Machine-learning estimates, not calculations

orthorhombic ScAlN$_{2}$ (010) [wurtzite (10-10)] with a monoclinic Ta$_{2}$O$_{5}$ (100) overlayer
functional: ML-predicted r2SCAN+rVV10
work of separation W$_{sep}$: 2.03 J m⁻²

Fdd2 Ag2O3(110) on Pbcn Rh2O3(001)
functional: ML-predicted r2SCAN+rVV10
work of separation W$_{sep}$: 1.9 J m⁻²

delafossite PtCoO$_{2}$ (0001) with an orthorhombic TiGe$_{2}$ (010) overlayer
functional: ML-predicted r2SCAN+rVV10
work of separation W$_{sep}$: 5.24 J m⁻²

P4/mmm K2PtCl4 (001) covered by Pnna GeAsSe (001)
functional: ML-predicted r2SCAN+rVV10
work of separation W$_{sep}$: 0.15 J m⁻²